Estimates, from a fitted model

Columns: ML-estimated shear modulus μ [GPa]; ML-estimated formation energy [eV/atom]
Er3Ag4Ge4, 49.5 -0.54
VSi1.9F0.1, 136 -0.46
Sn2GaS, 21.0 -0.43
H3AsF6, 5.8 -1.80
Ba0.92Co4Sb5.63Sn6.37, 51 -0.24
AlCMo, 116 -0.29
Ba2SrTe4Cl2O10, 19.9 -2.02